# Values estimated by a neural network for materials that may not exist

When 42Ta2O5-38La2O3-20Nb2O5 glass (mol%) is calculated with ML-r2SCAN with HSE06's shift (remark: a learned potential made the glass; this method failed a lab check), the predicted Tauc-plot optical bandgap is 4.71 eV. When Al0.52Si0.34Ca0.14O0.974N0.417 glass is calculated with ML-r2SCAN with HSE06's shift (remark: a learned potential made the glass; this method failed a lab check), the predicted Tauc-plot optical bandgap is 5.14 eV. When 80Al2O3-8.6P2O5-9.5TiO2-1.9Ta2O5 glass (mol%) is calculated with ML-r2SCAN with HSE06's shift (remark: a learned potential made the glass; this method failed a lab check), the predicted Tauc-plot optical bandgap is 4.42 eV. When Ti0.39Hf0.31Al0.3O1.662N0.125 glass is calculated with ML-r2SCAN with HSE06's shift (remark: a learned potential made the glass; this method failed a lab check), the predicted Tauc-plot optical bandgap is 3.89 eV. When amorphous Zr61Y25W14 oxide is calculated with ML-r2SCAN with HSE06's shift (remark: a learned potential made the glass; this method failed a lab check), the predicted Tauc-plot optical bandgap is 4.36 eV. When As20In9Te71 glass is calculated with ML-r2SCAN with HSE06's shift (remark: a learned potential made the glass; this method failed a lab check), the predicted Tauc-plot optical bandgap is 0.68 eV. We ran ML-r2SCAN with HSE06's shift on In43Si11S46 glass (remark: a learned potential made the glass; this method failed a lab check) and found that its predicted Tauc-plot optical bandgap is 0.94 eV. We ran ML-r2SCAN with HSE06's shift on 46.8SnO2-15.8Al2O3-26.6WO3-10.8In2O3 glass (mol%) (remark: a learned potential made the glass; this method failed a lab check) and found that its predicted Tauc-plot optical bandgap is 3.74 eV. When 68.1Nb2O5-31.9CaO glass (mol%) is calculated with ML-r2SCAN with HSE06's shift (remark: a learned potential made the glass; this method failed a lab check), the predicted Tauc-plot optical bandgap is 4.29 eV. When amorphous Al51Si49 oxynitride with 34% N is calculated with ML-r2SCAN with HSE06's shift (remark: a learned potential made the glass; this method failed a lab check), the predicted Tauc-plot optical bandgap is 5.27 eV. We ran ML-r2SCAN with HSE06's shift on amorphous As17Te58Se25 (remark: a learned potential made the glass; this method failed a lab check) and found that its predicted Tauc-plot optical bandgap is 0.70 eV. We ran ML-r2SCAN with HSE06's shift on Nb56Ge15Te29 glass (remark: a learned potential made the glass; this method failed a lab check) and found that its predicted Tauc-plot optical bandgap is 2.14 eV. We ran ML-r2SCAN with HSE06's shift on amorphous Sc62Y38 oxide (remark: a learned potential made the glass; this method failed a lab check) and found that its predicted Tauc-plot optical bandgap is 5.39 eV. When Hf0.65Al0.35O1.515N0.207 glass is calculated with ML-r2SCAN with HSE06's shift (remark: a learned potential made the glass; this method failed a lab check), the predicted Tauc-plot optical bandgap is 4.47 eV. When 75SnO2-13ZnO-12BaO glass (mol%) is calculated with ML-r2SCAN with HSE06's shift (remark: a learned potential made the glass; this method failed a lab check), the predicted Tauc-plot optical bandgap is 2.42 eV. When PO1.048N0.968 glass is calculated with ML-r2SCAN with HSE06's shift (remark: a learned potential made the glass; this method failed a lab check), the predicted Tauc-plot optical bandgap is 5.41 eV. We ran ML-r2SCAN with HSE06's shift on 26.6Al2O3-38CaO-35.4SiO2 glass (mol%) (remark: a learned potential made the glass; this method failed a lab check) and found that its predicted Tauc-plot optical bandgap is 6.05 eV. We ran ML-r2SCAN with HSE06's shift on 64SiO2-24CaO-12MgO glass (mol%) (remark: a learned potential made the glass; this method failed a lab check) and found that its predicted Tauc-plot optical bandgap is 6.52 eV. We ran ML-r2SCAN with HSE06's shift on 71TiO2-16.1B2O3-12.9Al2O3 glass (mol%) (remark: a learned potential made the glass; this method failed a lab check) and found that its predicted Tauc-plot optical bandgap is 4.14 eV. When 83Ta2O5-17Y2O3 glass (mol%) is calculated with ML-r2SCAN with HSE06's shift (remark: a learned potential made the glass; this method failed a lab check), the predicted Tauc-plot optical bandgap is 4.73 eV. When 45ZnO-18.3Ta2O5-36.7ZrO2 glass (mol%) is calculated with ML-r2SCAN with HSE06's shift (remark: a learned potential made the glass; this method failed a lab check), the predicted Tauc-plot optical bandgap is 4.79 eV. When As43Ge23Se34 glass is calculated with ML-r2SCAN with HSE06's shift (remark: a learned potential made the glass; this method failed a lab check), the predicted Tauc-plot optical bandgap is 1.06 eV. When 33.3Nb2O5-41.3GeO2-25.3WO3 glass (mol%) is calculated with ML-r2SCAN with HSE06's shift (remark: a learned potential made the glass; this method failed a lab check), the predicted Tauc-plot optical bandgap is 4.24 eV. We ran ML-r2SCAN with HSE06's shift on 42.3HfO2-39.2GeO2-15.5WO3-3.1P2O5 glass (mol%) (remark: a learned potential made the glass; this method failed a lab check) and found that its predicted Tauc-plot optical bandgap is 4.54 eV.